Surrogate-model predictions for known or invented materials:

## a-Al–Sc–La–O (16.4 at.% Al, 13.2 at.% Sc, 10.4 at.% La and 60 at.% O)
ML-r2SCAN+rVV10 results
remark: a learned potential made the glass
formation energy: -3.57 eV/atom

## a-Si–Mg–O–N (26.7 at.% Si, 13.1 at.% Mg, 47.5 at.% O and 12.6 at.% N)
ML-r2SCAN+rVV10 results
remark: a learned potential made the glass
formation energy: -2.54 eV/atom

## CoHfBi amorphous alloy (atomic ratio Co:Hf:Bi = 66:18:16)
ML-r2SCAN results
remark: a learned potential made the glass
formation energy: 0.07 eV/atom

## a-Hf–Ta–Ti–O (16.5 at.% Hf, 10.1 at.% Ta, 5.1 at.% Ti and 68.4 at.% O)
ML-r2SCAN+rVV10 results
remark: a learned potential made the glass
formation energy: -3.43 eV/atom

## a-GeSiSe (atomic ratio Ge:Si:Se = 21:53:26)
ML-r2SCAN+rVV10 results
remark: a learned potential made the glass
formation energy: -0.01 eV/atom

## a-In–Zn–Sr–O (29.1 at.% In, 10.7 at.% Zn, 3 at.% Sr and 57.3 at.% O)
ML-r2SCAN+rVV10 results
remark: a learned potential made the glass
formation energy: -1.80 eV/atom

## amorphous Sc46Ti40Ge14 oxide
ML-r2SCAN+rVV10 results
remark: a learned potential made the glass
formation energy: -3.29 eV/atom

## a-Ti–Mg–O (29.6 at.% Ti, 5.6 at.% Mg and 64.8 at.% O)
ML-r2SCAN+rVV10 results
remark: a learned potential made the glass
formation energy: -3.27 eV/atom

## a-Si–Sr–O–N (33.3 at.% Si, 5.4 at.% Sr, 39.8 at.% O and 21.4 at.% N)
ML-r2SCAN+rVV10 results
remark: a learned potential made the glass
formation energy: -2.29 eV/atom

## amorphous Zn59Ga31Pb10 oxide
ML-r2SCAN+rVV10 results
remark: a learned potential made the glass
formation energy: -1.72 eV/atom

## a-Sn–Al–In–O (15.5 at.% Sn, 13.3 at.% Al, 8.1 at.% In and 63.1 at.% O)
ML-r2SCAN+rVV10 results
remark: a learned potential made the glass
formation energy: -2.23 eV/atom

## amorphous Si74P20As6 oxide
ML-r2SCAN+rVV10 results
remark: a learned potential made the glass
formation energy: -2.73 eV/atom

## amorphous Sr93Mo7 oxynitride with 80% N
ML-r2SCAN+rVV10 results
remark: a learned potential made the glass
formation energy: -1.25 eV/atom

## a-Ga–Al–B–Zr–O–N (31.5 at.% Ga, 4.8 at.% Al, 3.9 at.% B, 3.5 at.% Zr, 34.3 at.% O and 22 at.% N)
ML-r2SCAN+rVV10 results
remark: a learned potential made the glass
formation energy: -1.67 eV/atom

## a-SnBH (atomic ratio Sn:B:H = 20:62:18, mass density 2.031 g cm⁻³)
ML-r2SCAN+rVV10 results
remark: a learned potential made the glass
formation energy: 0.21 eV/atom

## FeTaB amorphous alloy (atomic ratio Fe:Ta:B = 75:4:21)
ML-r2SCAN results
remark: a learned potential made the glass
formation energy: 0.03 eV/atom